GeSi₂H (P3̄m1) by ML-DFT-HSE06 → predicted energy band gap 1.4 eV
MgSn₃Se₄Te₂I₂ (P3̄m1), temperature: 300 by ML-r2SCAN+rVV10 → isotopically pure average lattice thermal conductivity at room temperature (r2SCAN, BTE) 3.2 W/(m K)
amorphous La-Hf-Lu-O (cation ratio La:Hf:Lu = 75:16:9) by ML-r2SCAN+rVV10 (remark: a learned potential made the glass) → density 6.9 g/cm3
CsSnSe₃ (cesium tin selenide) (P1̄), Ba_Cs defect by ML-DFT-HSE06 (remark: further charges may be stable) → E(0/+1) - E_VBM 1.8 eV
K₃TaOSe₃ (R3m) by ML-DFT-HSE06 → predicted energy band gap 3.5 eV
SrTi0.25Ge0.75O3/SrTiO3 on LaAlO3(001) by an ML model of a dielectric-dependent hybrid with spin–orbit coupling (remark: this method failed a lab check) → band offset CBM(SrTiO₃) − CBM(SrTi₀.₂₅Ge₀.₇₅O₃) -0.6 eV
NiCo₃O₈ (nickel cobalt oxide) (C2/m) by ML-r2SCAN+U → compression modulus 83 GPa
HfGa₃Se₅S₂ (P3₁) by an ML model of an optimally tuned hybrid with spin-orbit coupling → predicted energy band gap 2.0 eV
amorphous Si-La-P-O (cation ratio Si:La:P = 59:26:15) by ML-r2SCAN+rVV10 (remark: a learned potential made the glass) → density 3.5 g/cm3
Ta3B4 (P-4m2) by ML-DFT-r2SCAN → intrinsic resistivity at 300 K 12 micro-ohm cm
Sn2InGaGe2P6 (I-42d) by ML-DFT-r2SCAN → G-modulus 41 GPa
Zr₂Hf₃Hg₂C₄ (zirconium hafnium mercury carbide) (P3̄m1) by ML-DFT-r2SCAN → G-modulus 83 GPa
Ba3NiTa2O9 (P-3m1), Ta and Ni on each other's sites, charge: 0 by ML-r2SCAN+U → formation energy of a close antisite pair 1.4 eV
Sr₂VO₃N (Pnma), Nᵢ defect by ML-r2SCAN with HSE06 band edges (remark: further charges may be stable) → E(-1/0) - E_VBM 2.4 eV
Th26N27 (Fm-3m) by ML-DFT-r2SCAN → formation energy per atom -1.7 eV/atom
Al₄Pb₄Sb (aluminum lead antimonide) (I4/mmm) by ML-r2SCAN+rVV10 → formation energy per atom 0.2 eV/atom
La-Fe compound LaFe₃₁ (Fm3̄m) by ML-DFT-r2SCAN → compression modulus 151 GPa
Sr₃Na₂O₅ (strontium sodium oxide) (Immm) by ML-DFT-r2SCAN → predicted energy band gap 2.7 eV
Ca-Ir-Pd compound Ca₇Ir₄Pd (I4̄m2) by ML-DFT-r2SCAN → ω_p 2.3 eV
NdSbIr (P6₃/mmc) by ML-DFT-r2SCAN → compression modulus 117 GPa
Ba₅Na₁₅Ga₂Ag₃As₁₂ (P2₁/c) by ML-DFT-r2SCAN → isotopically pure average lattice thermal conductivity at room temperature (r2SCAN, BTE) 0.7 W/(m K)
PtScF₆ (platinum scandium fluoride) (Pmn2₁) by ML-PBEsol+U → static relative permittivity 7
amorphous Ge34Sb29As37 by ML-r2SCAN with HSE06's shift (remark: a learned potential made the glass; this method failed a lab check) → predicted Tauc band gap 0.3 eV
AGSe (P3m1) by ML-DFT-r2SCAN → predicted energy band gap 0.0 eV
MgAl2SiN4 (I-42m), P on N's site by ML-r2SCAN with HSE06 band edges (remark: further charges may be stable) → E(0/+1) - E_VBM 1.2 eV
Nb3Rh on CdSe(10-10) by ML-DFT-r2SCAN → interfacial energy σ 0.6 J m-2
Cs₁₀Cd₃Si₅Sn₂Te₁₂Se₈ (P1) by ML-DFT-HSE06 (remark: without LO-TO splitting) → ω_max(Γ) 466 cm-1
SrTiO₃/BaGe₀.₂₅Sn₀.₇₅O₃, strained to Ba₀.₅Pb₀.₅SnO₃ (001) by an ML model of a dielectric-dependent hybrid with spin–orbit coupling (remark: this method failed a lab check) → band offset VBM(SrTiO₃) − VBM(BaSn₀.₇₅Ge₀.₂₅O₃) 0.6 eV
Tc₂GdO₄ (technetium gadolinium oxide) (C2/c) by ML-DFT-r2SCAN → compression modulus 175 GPa
amorphous Ge-Al-Ti-O (cation ratio Ge:Al:Ti = 78:16:6) by ML-r2SCAN with HSE06's shift (remark: a learned potential made the glass; this method failed a lab check) → predicted Tauc band gap 4.8 eV
double perovskite Ca₂GaTaO₆ by ML-r2SCAN+U and HSE06 → ε_inf 4.0
As₂Ta₄O₁₁ (C222₁) by ML-r2SCAN+U → compression modulus 133 GPa